Estimated by a model fitted to DFT

crystal & theory & remark & W$_{sep}$ [J/m²] \\
\hline
Fm-3m TaN(100) on Fm-3m Th(111) & ML-estimated r2SCAN+rVV10 & - & 2.48 \\
Imm2 Cu2SnTe3(121) on Fm-3m SrO(100) & ML-estimated r2SCAN+rVV10 & this method failed a lab check: work of separation & 0.46 \\
cubic MgAu (110) with a tetragonal Ta$_{3}$B$_{2}$ (100) overlayer & ML-estimated r2SCAN+rVV10 & - & 2.74 \\
cubic MgSe (100) with a cubic ZnTe (100) overlayer & ML-estimated r2SCAN+rVV10 & - & 0.37 \\
monoclinic PbTi$_{3}$O$_{7}$ (001) with a rhombohedral Sb$_{2}$Te$_{3}$ (0001) overlayer & ML-estimated r2SCAN+rVV10 & - & 0.3 \\
tetragonal TaAs (001) with a cubic ScSb (100) overlayer & ML-estimated r2SCAN+rVV10 & - & 2.61 \\
P63/mmc Ru(10-10) on Fm-3m TbTe(100) & ML-estimated r2SCAN+rVV10 & - & 2.83 \\
α-CaF$_{2}$ (110) with a cubic RuS$_{2}$ (100) overlayer & ML-estimated r2SCAN+rVV10 & - & 0.46 \\
tetragonal Ta$_{2}$Se (001) with a tetragonal TiGa$_{3}$ (001) overlayer & ML-estimated r2SCAN+rVV10 & - & 1.04 \\
P21/m TaSe3(10-1) on Pm-3m HoHg(111) & ML-estimated r2SCAN+rVV10 & - & 2.38 \\
orthorhombic NiGe (011) with an orthorhombic Y$_{4}$C$_{5}$ (010) overlayer & ML-estimated r2SCAN+rVV10 & - & 2.44 \\
tetragonal SnO (001) with a cubic CoAl (110) overlayer & ML-estimated r2SCAN+rVV10 & this method failed a lab check: work of separation & 1.37 \\
hexagonal CdS (11-20) with a cubic ZrRu (110) overlayer & ML-estimated r2SCAN+rVV10 & this method failed a lab check: work of separation & 2.28 \\
orthorhombic Pd$_{2}$B (110) with a TiSi$_{2}$ (021) [Cmcm] overlayer & ML-estimated r2SCAN+rVV10 & - & 2.53 \\
NbSi$_{2}$ (11−21) (C40 type)–Rh (001) interface & ML-estimated r2SCAN+rVV10 & this method has passed no lab check, and failed one on pairs that react & 5.11 \\
Pnma Nb2C(100) on Pm-3m Sc3InN(100) & ML-estimated r2SCAN+rVV10 & - & 3.4 \\
Pm-3m RuAl(100) on Fm-3m HfO2(111) & ML-estimated r2SCAN+rVV10 & this method failed a lab check: work of separation & 2 \\
R-3c Ti2O3(0001) on I-42d SiO2(101) & ML-estimated r2SCAN+rVV10 & this method failed a lab check: work of separation & 2.89 \\
tetragonal Pt$_{2}$Si (112) with a cubic TaIr$_{3}$ (110) overlayer & ML-estimated r2SCAN+rVV10 & - & 4.83 \\
orthorhombic Hf$_{3}$AlN (010) with a hexagonal Ru (10-10) overlayer & ML-estimated r2SCAN+rVV10 & - & 5.27 \\
MgCu2-type ScNi$_{2}$ (100) with a B2 TbZn (110) overlayer & ML-estimated r2SCAN+rVV10 & - & 2.91 \\
corundum-type Cr$_{2}$O$_{3}$ (0001) with a bcc Cs (110) overlayer & ML-estimated r2SCAN+rVV10 & this method failed a lab check: work of separation & 1.61 \\
rhombohedral B$_{13}$C$_{2}$ (0001) with a tetragonal TiAl$_{3}$ (112) overlayer & ML-estimated r2SCAN+rVV10 & - & 3.79 \\
tetragonal PaAs$_{2}$ (001) with a hexagonal TaB$_{2}$ (10-11) overlayer & ML-estimated r2SCAN+rVV10 & - & 1.61 \\
P63/mmc AuSn(0001) on Cmcm HfSi2(010) & ML-estimated r2SCAN+rVV10 & - & 2.99 \\
NaCl-type ThP (100) with a cubic ZrRu (111) overlayer & ML-estimated r2SCAN+rVV10 & - & 3.16 \\
P4/nmm SrTiN2(001) on Pnma Ca2Si(001) & ML-estimated r2SCAN+rVV10 & - & 0.94 \\
L12 VRh$_{3}$ (111) with a face-centered cubic Pt (111) overlayer & ML-estimated r2SCAN+rVV10 & - & 4.86 \\
P4/mbm Nb3B2(110) on Pm-3m LaSn3(100) & ML-estimated r2SCAN+rVV10 & - & 3.13 \\
tetragonal ThOSe (001) with a cubic CrN (100) overlayer & ML-estimated r2SCAN+rVV10 & - & 0.67 \\
I4/mmm PbF4(001) on P42/mnm MgTa2O6(100) & ML-estimated r2SCAN+rVV10 & - & 0.94 \\
tetragonal RbAgO (110) with an orthorhombic AlInN$_{2}$ (010) [wurtzite (10-10)] overlayer & ML-estimated r2SCAN+rVV10 & - & 1.12 \\